At the ML-r2SCAN level, an amorphous SiO2/HfO2 stack with an oxide layer whose cations are 75% silver and 25% tungsten (remark: a learned potential made the glass; this method failed a lab check; the HfO2 is largely crystalline) shows a threshold shift of -0.866 V.